Predictions of a model fitted to DFT for known or invented materials:

With ML-r²SCAN+rVV10 with HSE06 band edges, we obtain for R-3m Ge4As2Te7(0001) on P63/mmc AgCoO2(0001) a valence offset (film less substrate) of 1.08 eV.
Calculations on the TiB–ZnO(0001̄) interface with ML-r2SCAN yield an interface energy of -2.63 J/m².